Output of a DFT surrogate for materials that may not exist.

monoclinic Y₂Ti₂CrMoO₁₂ in P2₁/c was studied in ML-r²SCAN+U, where its shear elastic modulus equals 83 GPa.

Within ML-r²SCAN, Ca3P6S6N8 in P-3 is found to have an optical dielectric constant of 4.5.

Within ML-RPBE, the (210) surface of CoGe2Te9O6 in Fm-3 is found to have an E_ads of CH₃ (RPBE) of 0.7 eV.

Within ML-r²SCAN+rVV10 with HSE06 band edges, P6/mmm LaCu₂(0001) on top of Pm3̄m KZnF₃(100) (remark: this method failed a lab check) is found to have a φ_Bn of 1.2 eV.